At the ML-r²SCAN+rVV10 with HSE06 band edges level, interstitial Se in HgCd3Se4 (space group Pmn21) (in the growth that favours it most) (remark: further charges may be stable) shows a midgap formation energy of 1.3 eV.
According to ML-r²SCAN on a learned potential's paths, Pd migration by the vacancy mechanism in CaFe5AgPd5 (space group P4/m) (path: the easiest) has an E_m of 1.0 eV.